In place of calculations or measurements, all entries below give a machine-learned model's estimate of what the named method would yield. Some random noise has been added.

Entry for interstitial N at the plane of contact between ScPd2Ga and Ge(001) (remark: an idealized interface): ML-estimated r2SCAN best-site segregation energy (interface minus semiconductor interior) = -2.5 eV.
Within ML-estimated r2SCAN, the work of separation after relaxation for Sn(100) on ZnO(10-10) (wurtzite structure) with 5.1e14 F atoms per square centimetre where the two meet (remark: not checked against measurements) comes to about 1.0 J/m².
For the segregation energy per dopant atom of one Li atom in an interstitial position located at the Ge(001)/PdGe boundary (remark: an idealized interface), ML-estimated r2SCAN yields about -0.8 eV.
For the incremental interstitial binding energy for an extra Cr atom between lattice sites attached to the dopant-decorated vacancy Be2V in Ge (Fd-3m) (remark: all defects neutral), the ML-estimated HSE06 value is 2.2 eV.
ML-estimated r2SCAN+rVV10 predicts the work of separation after relaxation for the Pb(001)-on-NiSi(011) (MnP structure) interface carrying 9.1e14 atoms/cm² of N (remark: this method has passed no lab check, and failed one on pairs that react) to be 1.12 J/m².
Our ML-estimated r2SCAN+rVV10 estimate of the impurity-modified work of separation for Os(0001) on wurtzite-type BeO(11-20) with 1.2e15 Cl atoms per square centimetre trapped beneath the film (remark: this method failed a lab check: a work of adhesion's change between two substrates) is about 0.54 J/m2.
This section concerns Ge (Fd-3m) containing a single O atom replacing Ge and a substitutional Au atom as nearest neighbours, whose pair binding strength (energy by which the neutral pair lies below its separate neutral constituents) in ML-estimated HSE06 is 0.9 eV.
For a defect pair in Si with a single B interstitial next to an extra vanadium atom between lattice sites, the ML-estimated HSE06 binding energy (drop in energy from two distant neutral defects to one neutral pair) is 2.0 eV.
